Surrogate-model predictions for materials that may not exist

Q: What does ML-r2SCAN give for CuHVO$_{4}$ [R$\bar{3}$]?
A: The elastic constant (C33) is 100 GPa.

Task: estimate the ML-r2SCAN result for VAlPd₆ [Amm2] (remark: probably metallic, and in good metals electrons carry most of the heat).
Answer: minimum lattice thermal conductivity 0.91 W/(m K)

Q: What does ML-r2SCAN+U give for AuTaO$_{4}$ [P2/c]?
A: The elastic constant (C13) is 114 GPa.

Task: estimate the ML-r2SCAN+rVV10 and r2SCAN result for Sr4Hg4Te3SeS4 [P21].
Answer: electron Frohlich coupling 1.15

Task: estimate the ML-r2SCAN result for Mn$_{3}$PdS$_{6}$ [R$\bar{3}$].
Answer: permittivity at 633 nm (ε2) 11.9

Task: estimate the ML-r2SCAN+rVV10 result for Mg$_{3}$Zn$_{4}$PS$_{2}$I$_{7}$ [P1].
Answer: cohesive energy with spin-orbit coupling 2.68 eV/atom

Task: estimate the ML-r2SCAN+rVV10 result for GaAsBa$_{2}$ [C2/m].
Answer: volume 35.6 Å³/atom

Q: What does ML-r2SCAN give for Ca2(BO3)Br [P21/c]?
A: The birefringence is 0.039.

Task: estimate the ML-r2SCAN+U result for InCrSbO$_{6}$ [P4$_{2}$nm].
Answer: hole mass (along c) 5.3 m_e

Task: estimate the ML-r2SCAN+U+rVV10 shifted to the HSE06 gap result for GeI$_{2}$ (germanium diiodide) [P$\bar{3}$1c].
Answer: refractive index at 589 nm 3.10

Q: What does ML-r2SCAN give for AgLaMo$_{2}$O$_{8}$ [I$\bar{4}$]?
A: The vibrational free energy (200 K) is 48.6 meV/atom.

Q: What does ML-r2SCAN+rVV10 give for ZnMnIn4S8 [Cm] (at 300 K)?
A: The heat capacity weighted anharmonic linewidth percent of frequency is 1.78.

Task: estimate the ML-r2SCAN result for ScTiB [Pnma].
Answer: states at Fermi level 0.551 per eV per atom

Q: What does ML-r2SCAN give for Na$_{16}$Zr$_{8}$Te$_{7}$WO$_{48}$ [P$\bar{1}$]?
A: The vibrational free energy (50 K) is 63.9 meV/atom.

Task: estimate the ML-r2SCAN+rVV10 result for Ag$_{2}$Sn$_{2}$Te$_{3}$ [P222$_{1}$].
Answer: volume 29.8 Å³/atom

Task: estimate the ML-r2SCAN+rVV10 and r2SCAN result for Ba$_{4}$SbAsO [I4mm].
Answer: largest clamped film e31f 0.203 C/m²